Ir (111)/MgWO4 (−111) by ML-r2SCAN+rVV10 with HSE06 band edges -> electron barrier 1.3 eV
Nd2MgSiO6 in R-3, (14-50) surface, from the bulk band edges by ML-r2SCAN (remark: 4f levels left out) -> ionization potential 6.7 eV
Zr2Pd/BP (110) interface by ML-r2SCAN -> interface energy 0.2 J/m²
Ir2PdTi3 in P4/mmm, tetragonal by ML-r2SCAN -> plasma frequency 4.3 eV
CsN6Zr5 in P6_3/mmc, hexagonal by ML-r2SCAN -> resistivity at 300 K 50 μΩ cm
O6SbTiY in P312, trigonal by ML-PBEsol -> formation energy -2.7 eV per atom
Bi4H2OSr7Tl in P3m1, trigonal by ML-r2SCAN+rVV10 -> estimated band gap 0.0 eV
F7NO2Sn2 in P2_1/c, monoclinic by ML-HSE06 -> estimated band gap 4.9 eV
FI3LuScTe in P-3m1, trigonal by ML-r2SCAN+rVV10 -> bulk modulus 20 GPa
PdRhTe3(10-13) in P6_3mc, hexagonal by ML-r2SCAN -> work function 4.9 eV
cubic ZnS (110)/MgSiN2 (010) interface by ML-r2SCAN+rVV10 (remark: this method failed a lab check) -> work of separation 0.9 J/m²
Y2In/Ge (110) interface by ML-r2SCAN with HSE06 band edges (remark: this method failed a lab check) -> electron barrier 0.5 eV
crystalline Ta on amorphous HfSiO4 by ML-r2SCAN (remark: a learned potential made the glass; this method failed a lab check) -> effective work function 4.1 eV
Ga3Ge7MnSn7Sr2 in P-4m2, tetragonal by ML-r2SCAN -> plasma frequency 2.7 eV
Ta2B/H-terminated diamond (100) interface by ML-r2SCAN with HSE06 band edges (remark: this method failed a lab check) -> electron barrier 4.7 eV
Cu2O (110)/LaP (100) heterointerface by ML-r2SCAN+rVV10 with HSE06 band edges -> valence offset (film less substrate) -0.8 eV